ML estimates for materials that may not exist:

| Compound | Symmetry | System | Functional | Remark | Result |
|---|---|---|---|---|---|
| PdSb$_2$ in contact with AlGaN$_2$(000$\bar{1}$) | - | - | ML-r2SCAN with HSE06 band edges | this method failed a lab check | electron barrier 2.58 eV |
| Ir(001) on AlN(10−10) (wurtzite structure) | - | - | ML-r2SCAN+rVV10 with HSE06 band edges | - | electron barrier 3.44 eV |
| Mn$_7$VSi$_{16}$O$_{40}$ | P1, triclinic | - | ML-r2SCAN+U | - | energy of formation -2.82 eV per atom |
| SrF$_2$(110) with a Rh(111) overlayer | - | - | ML-r2SCAN+rVV10 with HSE06 band edges | - | electron barrier 4.37 eV |
| RuRb2Cl6 | #12 | (20-1)-oriented surface, from the bulk band edges | ML-HSE | - | ionization potential 6.84 eV |
| LaPS | Pnma | Cl on S's site, in the growth that favours it most | ML-r2SCAN with HSE06 band edges | further charges may be stable | formation energy with Fermi level in mid gap -0.33 eV |
| Sr$_3$Al$_3$NbSi$_2$O$_{14}$ | C222$_1$, orthorhombic | - | ML-r2SCAN+U and HSE06 | - | electronic permittivity 2.94 |
| β-Al0.25In0.5Ga1.25O3/β-Al1.5Ga0.5O3 on β-Al1.5In0.5O3(001) | - | - | an ML model of a dielectric-dependent hybrid + SOC | this method failed a lab check | hole barrier from the first layer into the second 0.48 eV |
| La2Ag2O2TeS | P4mm | La vacancy | ML-r2SCAN with HSE06 band edges | further charges may be stable | transition level above valence band (0/-1) 0.00 eV |
| Cs2MnPo2 | Ibam | interstitial Cs | ML-r2SCAN+rVV10 with HSE06 band edges | further charges may be stable | transition level above valence band (0/-1) 2.33 eV |
| La$_{14}$Tm$_9$Sc$_6$Ag$_2$Pd | P$\bar{1}$, triclinic | (2$\bar{1}$0) face | ML-GGA-PBEsol | - | work function 3.24 eV |
| Rb$_3$K$_2$InI$_6$ | Pmc2$_1$, orthorhombic | - | ML-r2SCAN+rVV10 | - | estimated band gap 3.12 eV |
| La$_4$Zn$_4$Si$_8$Ag$_3$Pd | P$\bar{4}$2m, tetragonal | - | ML-r²SCAN | - | bulk modulus 94 GPa |
| hercynite (iron aluminate) | - | (110) face, from the bulk band edges | ML-r2SCAN+U | - | ionization potential 5.08 eV |
| glassy aluminum zirconium oxynitride (Zr/(Al+Zr) = 0.13, N/(N+O) = 0.33) | - | - | ML-r2SCAN+rVV10 | a learned potential made the glass | Young's modulus 177 GPa |
| monolayer α-In2Se3 (tetrahedral In down) on Pb(111) | - | - | ML-r2SCAN+rVV10 | - | unrelaxed work of separation 0.33 J/m² |
| YLaO3 | P63/mmc | - | ML-HSE | - | electronic permittivity 3.73 |
| CrInO$_3$ | R$\bar{3}$c, rhombohedral | - | ML-r2SCAN, quasi-harmonic to first order | - | mean linear thermal expansion at 300 K by r2SCAN 6.2 10⁻⁶/K |
| CsInO | P4/nmm | (111) surface | ML-r²SCAN | - | surface energy 0.16 J/m² |
| YbSiN$_2$ | I$\bar{4}$2d, tetragonal | neutral N monovacancy, N-rich | ML-r²SCAN | - | defect formation energy 4.08 eV |
| interface between crystalline Ag$_3$Cr and amorphous HfSiO$_4$ | - | - | ML-r²SCAN | a learned potential made the glass | unrelaxed work of separation 0.67 J/m² |
| ordered Tl$_2$Te$_{0.5}$Se$_{2.5}$ | P$\bar{1}$, triclinic | neutral Se monovacancy, Se-rich | ML-r²SCAN | - | defect formation energy 0.74 eV |
| amorphous Co60Si26Zr14 | - | - | ML-r²SCAN | a learned potential made the glass | formation energy -0.28 eV/atom |
| P63mc AlN(0001)A on I-42d CuInS2(103) | - | - | ML-r2SCAN+rVV10 with HSE06 band edges | - | valence offset (film less substrate) -2.05 eV |